Estimated by a model fitted to DFT

| Formula | Method | Remark | Work of separation [J/m²] |
|---|---|---|---|
| film of Cd(0001) on Li2S(111) | ML-predicted r2SCAN+rVV10 | this method failed a lab check: work of separation | 0.4 |